Estimated by a model fitted to DFT

P63/mmc NiAs(10-10) on R32 Ni3Se2(01-12) by ML-estimated r²SCAN+rVV10 => work of separation 1.08 J/m²
I-42d CuInSe2(103) grown on I-42d AgAlSe2(103) by ML-estimated r²SCAN+rVV10 => work of separation 1.19 J/m²